Surrogate-model predictions

Cs(111)/ZnGeO3(0001) junction | ML-predicted r²SCAN+rVV10 (remark: this method failed a lab check: work of separation) | separation work: 0.93 J/m²
Zr(0001) on YVO4(100) (zircon structure) | ML-predicted r²SCAN+rVV10 (remark: this method failed a lab check: a work of adhesion's change between two substrates) | ideal work of separation (W_sep): 2.32 J/m²
Y3TaO7(100)/La2Zr2O7(110) junction | ML-predicted r²SCAN+rVV10 | separation work: 2.49 J/m²
Sb2Te(0001)/zinc-blende BN(110) junction | ML-predicted r²SCAN+rVV10 (remark: this method failed a lab check: work of separation) | separation work: 0.4 J/m²